Surrogate-model predictions

ML-predicted r2SCAN+rVV10 gives CaPdF6(01-12) with a ScAlN2(010) [wurtzite (10-10)] overlayer a work of separation of 2.5 J/m². ML-predicted r2SCAN+rVV10 predicts that Fm-3m ScS(100) on F-43m ZnS(100) (remark: this method failed a lab check: work of separation) has a work of separation of 1.19 J/m². ML-predicted r2SCAN+rVV10 predicts that CuAl2(211) with a ScS(100) overlayer has a work of separation of 1.35 J/m². ML-predicted r2SCAN+rVV10 gives TiW(111) [bcc (111)] with a Mg(10-10) overlayer a work of separation of 2.67 J/m². ML-predicted r2SCAN+rVV10 predicts that PdGe(111) with a Lu(10-11) overlayer has a work of separation of 3.93 J/m². ML-predicted r2SCAN+rVV10 gives the Re(0001)/TiB(101) interface (remark: this method has passed no lab check, and failed one on pairs that react) a work of separation of 4.54 J/m². ML-predicted r2SCAN+rVV10 predicts that BaNbO3(100) with a LaTe(100) overlayer has a work of separation of 1.17 J/m². ML-predicted r2SCAN+rVV10 predicts that SrCO3(001) with a Ba2MgWO6(111) overlayer has a work of separation of 1.57 J/m².